These calculated values have been blurred a little, so none is exact

Q: What does approximate HSE06 give for interstitial Pt atoms carrying total charge +2 in rhombohedral LaAlO3?
A: The hopping barrier for long-range diffusion (in all three dimensions) is 4.24 eV.

Task: estimate the approximate r2SCAN result for vacancy-mediated Mo diffusion in Ta (space group Im-3m) (bcc, on Ta's site, paired with a vacancy of Ta).
Answer: diffusion barrier (in all three dimensions) 1.26 eV

Task: estimate the approximate HSE06 result for C on the N sublattice adjacent to the Sn_Ga substitutional defect in wurtzite GaN (space group P63mc).
Answer: binding energy (positive if they attract) (between neutral defects) 2.91 eV

Q: What does approximate HSE06 give for In on the Si sublattice next to the Si interstitial in diamond cubic Si (remark: at or just beyond a band edge in HSE06)?
A: The E_C − ε(0/-1) is -0.56 eV.